According to ML-r2SCAN+U+rVV10, cubic francium lithium molybdenum iodide Fr₂LiMoI₆ in Fm3̄m has an estimated band gap of 2.12 eV.
At the ML-r²SCAN level, rhombohedral zirconium titanium nitride Zr₅Ti₃N₈ in R3̄m shows a mean linear thermal expansion at 300 K of 7.5 ppm/K.